{"compound": "a-La0.88W0.12O1.68", "method": "ML-DFT (r2SCAN)", "remark": "a learned potential made the glass", "ε(0)": 25.1}
{"compound": "Rb2GeBr2Cl4", "space_group": "I4/mmm", "method": "ML-hybrid DFT (HSE06)", "electronic part of the relative permittivity (εel)": 3.00}